Estimated by a model fitted to DFT

compound  symmetry  case  theory  result
Ge  -  bromine–tin complex (Br(Ge)–Sn(Ge))  ML-predicted HSE06 hybrid DFT  complex binding energy (positive if bound) for Br(Ge)^{+3} + Sn(Ge)^{0} -> (Br(Ge)-Sn(Ge))^{+3} 0.23 eV
AlN  -  germanium–carbon complex (Ge(Al)–C(i))  ML-predicted HSE06 hybrid DFT  complex binding energy (positive if bound) for neutral pair from neutral constituents 2.58 eV
wurtzite GaN  P63mc  Mn on Ga's site next to interstitial Na  ML-HSE06 hybrid DFT  complex binding energy (positive if bound) for neutral pair from neutral constituents 2.27 eV
bixbyite In2O3  Ia-3  Fe on In's site next to interstitial Cu  surrogate HSE06 hybrid DFT  complex binding energy (positive if bound) for Fe(In)^{+1} + Cu(i)^{+2} -> (Fe(In)-Cu(i))^{+3} 0.14 eV
monoclinic O2Zr  P2_1/c  barium–lanthanum complex (Ba(Zr)–La(Zr))  ML-estimated HSE06 hybrid DFT  complex binding energy (positive if bound) for Ba(Zr)^{0} + La(Zr)^{0} -> (Ba(Zr)-La(Zr))^{0} 0.63 eV
beta-Ga2O3  C2/m  carbon–hafnium complex (C(Ga)–Hf(Ga))  ML-estimated HSE06 hybrid DFT  complex binding energy (positive if bound) for C(Ga)^{+2} + Hf(Ga)^{+1} -> (C(Ga)-Hf(Ga))^{+3} -0.32 eV
hafnon (HfO4Si)  -  aluminum–yttrium complex (Al(Hf)–Y(Hf))  ML-estimated HSE06 hybrid DFT  complex binding energy (positive if bound) for Al(Hf)^{+1} + Y(Hf)^{-1} -> (Al(Hf)-Y(Hf))^{0} 0.85 eV
cubic diamond (C)  -  arsenic–titanium complex (As(C)–Ti(C))  estimated HSE06 hybrid DFT  complex binding energy (positive if bound) for As(C)^{+1} + Ti(C)^{+1} -> (As(C)-Ti(C))^{+2} -0.78 eV
O4SiZr  I4_1/amd  vacancy–manganese complex (V(Zr)–Mn(i))  surrogate HSE06 hybrid DFT  complex binding energy (positive if bound) for V(Zr)^{-4} + Mn(i)^{+1} -> (V(Zr)-Mn(i))^{-3} 3.64 eV
α-Al2O3  R-3c  As on Al's site next to interstitial Cu  estimated HSE06 hybrid DFT  complex binding energy (positive if bound) for As(Al)^{+1} + Cu(i)^{+1} -> (As(Al)-Cu(i))^{+2} 0.07 eV
zinc-blende GaP  F-43m  O on P's site next to Ti on Ga's site  ML-estimated HSE06 hybrid DFT  complex binding energy (positive if bound) for Fermi energy at the valence band edge 0.02 eV
monoclinic HfO2  P2_1/c  tungsten–copper complex (W(Hf)–Cu(i))  estimated HSE06 hybrid DFT  complex binding energy (positive if bound) for W(Hf)^{-1} + Cu(i)^{-1} + e⁻ -> (W(Hf)-Cu(i))^{-3} 1.01 eV
β-Si3N4  P63/m  Ag on Si's site next to Ge on Si's site  ML-HSE06 hybrid DFT  complex binding energy (positive if bound) for Ag(Si)^{+1} + Ge(Si)^{0} -> (Ag(Si)-Ge(Si))^{+1} 0.03 eV
3C-CSi  -  arsenic–chlorine complex (As(Si)–Cl(C))  surrogate HSE06 hybrid DFT  complex binding energy (positive if bound) for neutral pair from neutral constituents 0.91 eV
InGaZnO4  P2/m  Be on Zn's site next to Fe on Ga's site, an ordered alloy  ML-estimated HSE06 hybrid DFT  complex binding energy (positive if bound) for Be(Zn)^{+1} + Fe(Ga)^{+1} -> (Be(Zn)-Fe(Ga))^{+2} -0.09 eV